| formula | functional | remark | hole barrier from the first layer into the second [eV] |
|---|---|---|---|
| junction between Sr0.5Ba0.5ZrO3 and BaTi0.5Sn0.5O3 on a (001) KTaO3 substrate | an ML model of a dielectric-dependent hybrid+SOC | this method failed a lab check | -0.18 |
| junction between β-Ga1.75Al0.25O3 and β-Al0.25In0.5Ga1.25O3 on a (−201) β-In0.25Ga1.75O3 substrate | an ML model of a dielectric-dependent hybrid+SOC | this method failed a lab check | -0.27 |
| SrHfO3/PbHf0.75Ti0.25O3 on Sr0.5Pb0.5HfO3(001) | an ML model of a dielectric-dependent hybrid+SOC | this method failed a lab check | -1.31 |
| junction between β-Al0.25In0.25Ga1.5O3 and β-Al1.5In0.25Ga0.25O3 on a (010) β-In0.25Ga1.75O3 substrate | an ML model of a dielectric-dependent hybrid+SOC | this method failed a lab check | 0.21 |
| junction between La0.5Y0.5Al0.25Ga0.75O3 and LaSc0.75Al0.25O3 on a (001) NaNbO3 substrate | an ML model of a dielectric-dependent hybrid+SOC | this method failed a lab check | -0.25 |
| CaZrO3/KTaO3 on SrTiO3(001) | an ML model of a dielectric-dependent hybrid+SOC | this method failed a lab check | -0.09 |
| junction between β-Al0.5In0.25Ga1.25O3 and β-Ga0.75Al1.25O3 on a (−201) β-Al0.5Ga1.5O3 substrate | an ML model of a dielectric-dependent hybrid+SOC | this method failed a lab check | 0.49 |
| junction between β-In0.5Al0.5GaO3 and β-AlGaO3 on a (−201) β-Al0.5In0.5GaO3 substrate | an ML model of a dielectric-dependent hybrid+SOC | this method failed a lab check | 0.44 |
| junction between β-Ga0.5Al1.5O3 and β-Ga1.75In0.25O3 on a (−201) β-AlGaO3 substrate | an ML model of a dielectric-dependent hybrid+SOC | this method failed a lab check | -0.59 |
| junction between PbTiO3 and Ag0.5K0.5NbO3 on a (001) BaSnO3 substrate | an ML model of a dielectric-dependent hybrid+SOC | this method failed a lab check | 0.59 |
| junction between SrHf0.75Zr0.25O3 and Na0.5K0.5NbO3 on a (001) NdScO3 substrate | an ML model of a dielectric-dependent hybrid+SOC | this method failed a lab check | -0.58 |
| SrHfO3/Sr0.5Ca0.5TiO3 on BiAl0.5Lu0.5O3(001) | an ML model of a dielectric-dependent hybrid+SOC | this method failed a lab check | -0.56 |
| junction between Na0.5K0.5TaO3 and PbGeO3 on a (001) Y0.5Bi0.5GaO3 substrate | an ML model of a dielectric-dependent hybrid+SOC | this method failed a lab check | -1.10 |
| junction between β-Ga1.75Al0.25O3 and β-Al1.25In0.25Ga0.5O3 on a (010) β-In0.25Ga1.75O3 substrate | an ML model of a dielectric-dependent hybrid+SOC | this method failed a lab check | 0.19 |
| junction between β-AlGaO3 and β-Sc1.25Al0.75O3 on a (001) β-AlIn0.5Ga0.5O3 substrate | an ML model of a dielectric-dependent hybrid+SOC | this method failed a lab check | -0.01 |
| junction between KNbO3 and BaZrO3 on a (001) KTaO3 substrate | an ML model of a dielectric-dependent hybrid+SOC | this method failed a lab check | 0.27 |